Surrogate-model predictions

crystal, functional, remark, interface separation energy [J/m^2]
Pt₂Te₃(0001) (R3̄m) grown on ScTe(101̄0) (P6₃/mmc), ML-r2SCAN+rVV10, -, 0.28
Mo₂B(001) (I4/mcm) grown on Cu₆Sn₅(001) (C2/c), ML-r2SCAN+rVV10, -, 3.2
Cmcm VB(111) on I4/mcm BaTe2(112), ML-r2SCAN+rVV10, this method failed a lab check: work of separation, 1.51
YCu₅(101̄0) (P6/mmm) grown on SiO₂(001) (P4₁2₁2), ML-r2SCAN+rVV10, this method failed a lab check: work of separation, 2.72
Co₂FeAl(111) (Fm3̄m) grown on ZnS(110) (F4̄3m), ML-r2SCAN+rVV10, this method failed a lab check: work of separation, 1.79
P63/mmc ZrNi3(10-10) on P63/mmc Ti(0001), ML-r2SCAN+rVV10, -, 5.11
Pm-3m SmRh(100) on Fm-3m Co2FeAl(111), ML-r2SCAN+rVV10, -, 4.43
AuZn(111) (Pm3̄m) grown on Ag₅SbS₄(010) (Cmc2₁), ML-r2SCAN+rVV10, this method failed a lab check: work of separation, 1.14